Estimated by a model fitted to DFT

With ML-predicted HSE06, we obtain for a complex of Ti at a Hf site and a Cu atom at an interstitial site in monoclinic HfO2 (P21/c) (remark: shallow levels aren't counted) a +1/0 level, VBM-referenced of 3.34 eV.
Calculations on C substituting for O paired with La on the Al site in θ-Al2O3 with ML-estimated HSE06 (remark: shallow levels aren't counted) yield an energy of the +3/+2 transition above the valence band top of 1.6 eV.
Calculations on the As_O-K_i complex in α-quartz SiO2 with surrogate HSE06 (remark: shallow levels aren't counted) yield a transition level above valence band (+2/+1) of 1.61 eV.
With surrogate HSE06, we obtain for Sn substituting for Al immediately neighbouring the H_i defect in 2H-AlN (remark: shallow levels aren't counted) a thermodynamic charge transition level (0/-2) from the valence band of 5.11 eV.